BiMn2VO6 (P-1, #2) by ML-r2SCAN meta-GGA → total integrated IR intensity 9086 km/mol
HgCdTe2 (Pmc21, #26) by ML-r²SCAN+rVV10 and r²SCAN → total integrated IR intensity 492 km/mol
CsSbCl4F2 (P42/m, #84) by ML-r²SCAN+rVV10 and HSE06 → total integrated IR intensity 1257 km/mol
K2LiVO4 (P212121, #19) by ML-r²SCAN and HSE06 → total integrated IR intensity 3778 km/mol
RaNb2Co2S2O14 (R-3, #148) by ML-r²SCAN+U and HSE06 → total integrated IR intensity 20484 km/mol
Th2N2S (P-3m1) by ML-r2SCAN meta-GGA → total integrated IR intensity 7288 km/mol
SrTe2O6 (Cmcm) by ML-r2SCAN meta-GGA → total integrated IR intensity 7875 km/mol
Ba7Ti(BO3)6 (R-3, #148) by ML-r2SCAN meta-GGA → total integrated IR intensity 28818 km/mol